Surrogate-model predictions

I4/mmm TiAl3(001) on Fd-3m LaRu2(100); ML-predicted r2SCAN+rVV10; interfacial work of separation 3.94 J/m²
HoMg(100) [Pm-3m] covered by NbSi2(10-10) [P6222]; ML-predicted r2SCAN+rVV10; interfacial work of separation 3.22 J/m²
P63/mmc MnSb(10-10) on I4/mmm Pr2O2Te(101); ML-predicted r2SCAN+rVV10 (remark: this method failed a lab check: work of separation); interfacial work of separation 0.61 J/m²
Cu3NbSe4(100) [P-43m] covered by BaHfN2(001) [P4/nmm]; ML-predicted r2SCAN+rVV10; interfacial work of separation 1.31 J/m²
WB2(10-12) [P63/mmc] covered by Ag(111) [Fm-3m]; ML-predicted r2SCAN+rVV10; interfacial work of separation 2.26 J/m²
TbZn(100) [Pm-3m] covered by PaAs2(001) [P4/nmm]; ML-predicted r2SCAN+rVV10; interfacial work of separation 2.5 J/m²
Fd-3m LiGa(111) on F-43m ZnTe(111)B; ML-predicted r2SCAN+rVV10 (remark: this method failed a lab check: work of separation); interfacial work of separation 0.9 J/m²
R-3m RbPrSe2(10-11) on Fm-3m CsF(100); ML-predicted r2SCAN+rVV10; interfacial work of separation 0.23 J/m²